Surrogate-model predictions

bixbyite In2O3, B at a site normally held by In as a nearest neighbour of a single Ca atom replacing In by estimated HSE06 (remark: shallow levels aren't counted) → transition level above valence band (+1/0) 0.57 eV
HfO2 (Pca21), W substituting for Hf as a nearest neighbour of Li at an interstitial site by estimated HSE06 (remark: shallow levels aren't counted) → ε(-2/-3) referenced to the valence band edge 5.09 eV